# Values estimated by a neural network for materials that may not exist

| formula | method | unrelaxed work of separation [J/m²] |
|---|---|---|
| monolayer HfS2 on ZrTe2 | ML-r2SCAN+rVV10 | 0.23 |
| monolayer WSi2N4 on Au(110) | ML-r2SCAN+rVV10 | 0.51 |
| IrTe2 contact to monolayer SnO | ML-r2SCAN+rVV10 | 0.32 |
| As(0001) contact to monolayer BiOI | ML-r2SCAN+rVV10 | 0.23 |
| ZrSiSe contact to monolayer HfS2 | ML-r2SCAN+rVV10 | 0.25 |
| Hf(0001) contact to monolayer PbI2 | ML-r2SCAN+rVV10 | 2.65 |
| Ti(10-11) contact to monolayer InSe | ML-r2SCAN+rVV10 | 5.21 |
| ZrSiS contact to monolayer Bi2Te3 | ML-r2SCAN+rVV10 | 0.31 |
| Os(10-10) contact to monolayer PbI2 | ML-r2SCAN+rVV10 | 0.85 |
| Nb2CS2 contact to monolayer GeS | ML-r2SCAN+rVV10 | 0.35 |
| Nb(100) contact to monolayer BiOCl | ML-r2SCAN+rVV10 | 1.13 |
| TaS2 contact to monolayer BiOBr | ML-r2SCAN+rVV10 | 0.23 |